{"compound": "TlAc2O3Cl", "space_group": "P4/nmm", "method": "ML-r²SCAN", "predicted direct band gap with SOC [eV]": 2.49}